Values estimated by a neural network for possibly hypothetical materials (not calculations):

compound & symmetry & method & resistivity times mean free path along worst axis [×10⁻¹⁶ Ω m²] \\
\hline
Y$_6$PtGe$_2$ & #189 & ML-r2SCAN meta-GGA & 68 \\
Ta$_3$Ru & #63 & ML-r2SCAN meta-GGA & 16.2 \\
SrPdBi$_2$ & #71 & ML-r2SCAN+rVV10 & 52 \\
Sc$_5$Pd$_2$Ga & #140 & ML-r2SCAN meta-GGA & 29.2 \\
SrCo$_2$GeC & #63 & ML-r2SCAN meta-GGA & 28.3 \\
Sc$_3$SnGe$_{10}$Pd$_5$W$_3$ & #160 & ML-r2SCAN meta-GGA & 73 \\
NbFe4La2 & Cmmm & ML-r2SCAN meta-GGA & 41.1 \\
ZrTiCu$_2$As$_4$ & #63 & ML-r2SCAN meta-GGA & 38.7 \\
Ba$_2$Al$_4$Fe$_9$Si$_4$Ag$_5$ & #186 & ML-r2SCAN meta-GGA & 62 \\
Ca$_4$Mg$_3$Cu & #123 & ML-r2SCAN meta-GGA & 12.9 \\
Y$_4$Zr$_7$Al$_{21}$Pd & #186 & ML-r2SCAN meta-GGA & 43.5 \\
V2W3Fe & R-3m & ML-r2SCAN meta-GGA & 15.9 \\
Au$_3$GaSn & #11 & ML-r2SCAN meta-GGA & 17.2 \\
ZrCr$_6$Si$_6$ & #191 & ML-r2SCAN meta-GGA & 24.6 \\
ZnGa & #123 & ML-r2SCAN meta-GGA & 7.0 \\
FeSi4Pd4 & I4/mmm & ML-r2SCAN meta-GGA & 33.6 \\
YMgZr$_3$Zn$_{12}$Pt$_6$ & #29 & ML-r2SCAN meta-GGA & 53 \\
TaZn$_4$ & #12 & ML-r2SCAN meta-GGA & 23.5 \\
YSc$_4$Ru$_5$ & #123 & ML-r2SCAN meta-GGA & 9.2 \\
Sr2Zn5Ga3 & P-4m2 & ML-r2SCAN meta-GGA & 19.8 \\
Ca5TiAg2 & Pbam & ML-r2SCAN meta-GGA & 50 \\
MgScMn$_3$Ge & #139 & ML-r2SCAN meta-GGA & 40.5 \\
CaCrAs2 & R-3m & ML-r2SCAN meta-GGA & 47.9 \\
Y$_2$FeGaC & #123 & ML-r2SCAN meta-GGA & 27.7 \\